A fitted model's guesses (not simulated directly):

When CoAl(110) on Y2SiO5(−111) (X2 oxyorthosilicate structure) is calculated with ML-r2SCAN+rVV10 with HSE06 band edges, the Schottky barrier height for electrons is 2.82 eV.
We ran ML-r2SCAN+rVV10 with HSE06 band edges on Li₂SiO₃ (100) with a Pt (001) overlayer and found that its Schottky barrier height for electrons is 3.98 eV.
We ran ML-r2SCAN+rVV10 with HSE06 band edges on Pt(111) on CaTiO3(100) (orthorhombic perovskite structure) and found that its Schottky barrier height for electrons is 0.74 eV.
We ran ML-r2SCAN+rVV10 with HSE06 band edges on LaPO₄ (001) with a CuAu (101) overlayer and found that its Schottky barrier height for electrons is 3.57 eV.
When NaTaO₃ (010) with an Ir (111) overlayer is calculated with ML-r2SCAN+rVV10 with HSE06 band edges, the Schottky barrier height for electrons is 0.99 eV.
We ran ML-r2SCAN+rVV10 with HSE06 band edges on CuAu(101) on MgF2(101) (rutile structure) and found that its Schottky barrier height for electrons is 3.60 eV.
We ran ML-r2SCAN+rVV10 with HSE06 band edges on Au(111) on SnO2(110) (rutile structure) and found that its Schottky barrier height for electrons is -0.04 eV.
When Rh(001) on WO3(010) (monoclinic tungsten trioxide structure) is calculated with ML-r2SCAN+rVV10 with HSE06 band edges, the Schottky barrier height for electrons is 0.04 eV.
When La(111) on ZrO2(210) (polar orthorhombic hafnia structure) is calculated with ML-r2SCAN+rVV10 with HSE06 band edges, the Schottky barrier height for electrons is 0.97 eV.
We ran ML-r2SCAN+rVV10 with HSE06 band edges on MgO (001) with a CuPd (110) overlayer and found that its Schottky barrier height for electrons is 3.85 eV.
We ran ML-r2SCAN+rVV10 with HSE06 band edges on PbWO₄ (101) with a Pt (001) overlayer and found that its Schottky barrier height for electrons is 2.62 eV.
We ran ML-r2SCAN+rVV10 with HSE06 band edges on SnO₂ (101) with an Al (001) overlayer and found that its Schottky barrier height for electrons is -0.44 eV.
We ran ML-r2SCAN+rVV10 with HSE06 band edges on Fe(110) on Na2O(110) (antifluorite structure) and found that its Schottky barrier height for electrons is 0.28 eV.
When YAlO₃ (001) with a Bi (0001) overlayer is calculated with ML-r2SCAN+rVV10 with HSE06 band edges, the Schottky barrier height for electrons is 3.82 eV.
We ran ML-r2SCAN+rVV10 with HSE06 band edges on YPO₄ (100) with a Ca (111) overlayer and found that its Schottky barrier height for electrons is 2.25 eV.
When quartz-structured GeO₂ (0001) with an In (101) overlayer is calculated with ML-r2SCAN+rVV10 with HSE06 band edges, the Schottky barrier height for electrons is 0.19 eV.
We ran ML-r2SCAN+rVV10 with HSE06 band edges on LiCl (001) with an Ag (111) overlayer and found that its Schottky barrier height for electrons is 3.91 eV.
We ran ML-r2SCAN+rVV10 with HSE06 band edges on Y₂SiO₅ (−111) with a CuAu (101) overlayer and found that its Schottky barrier height for electrons is 3.38 eV.
When SrO (110) with a Ta (110) overlayer is calculated with ML-r2SCAN+rVV10 with HSE06 band edges, the Schottky barrier height for electrons is 0.53 eV.
We ran ML-r2SCAN+rVV10 with HSE06 band edges on CuPd(110) on C(111) (diamond structure) and found that its Schottky barrier height for electrons is 3.86 eV.
When tetragonal zirconia-structured HfO₂ (001) with a Tl (0001) overlayer is calculated with ML-r2SCAN+rVV10 with HSE06 band edges, the Schottky barrier height for electrons is 1.26 eV.
We ran ML-r2SCAN+rVV10 with HSE06 band edges on ZnWO₄ (010) with a Rh (111) overlayer and found that its Schottky barrier height for electrons is 0.81 eV.
We ran ML-r2SCAN+rVV10 with HSE06 band edges on PbF₂ (110) with an AgMg (110) overlayer and found that its Schottky barrier height for electrons is 1.65 eV.
We ran ML-r2SCAN+rVV10 with HSE06 band edges on MgF₂ (110) with an Ir (111) overlayer and found that its Schottky barrier height for electrons is 3.59 eV.
When CuAlO₂ (01−12) with a CuAu (101) overlayer is calculated with ML-r2SCAN+rVV10 with HSE06 band edges, the Schottky barrier height for electrons is 1.82 eV.
When V(110) on WO3(010) (monoclinic tungsten trioxide structure) is calculated with ML-r2SCAN+rVV10 with HSE06 band edges, the Schottky barrier height for electrons is -0.13 eV.
We ran ML-r2SCAN+rVV10 with HSE06 band edges on Bi₂O₃ (−101) with a Re (0001) overlayer and found that its Schottky barrier height for electrons is 1.32 eV.
We ran ML-r2SCAN+rVV10 with HSE06 band edges on ZnWO₄ (010) with a CuAu (101) overlayer and found that its Schottky barrier height for electrons is 0.89 eV.
When Ta₃N₅ (110) with a Zn (0001) overlayer is calculated with ML-r2SCAN+rVV10 with HSE06 band edges, the Schottky barrier height for electrons is 0.27 eV.
We ran ML-r2SCAN+rVV10 with HSE06 band edges on Li₂SiO₃ (100) with a Ru (0001) overlayer and found that its Schottky barrier height for electrons is 3.27 eV.
We ran ML-r2SCAN+rVV10 with HSE06 band edges on corundum-structured Ga₂O₃ (01−12) with a Rh (001) overlayer and found that its Schottky barrier height for electrons is 1.62 eV.
We ran ML-r2SCAN+rVV10 with HSE06 band edges on LiGaO₂ (100) with a Ni (111) overlayer and found that its Schottky barrier height for electrons is 1.85 eV.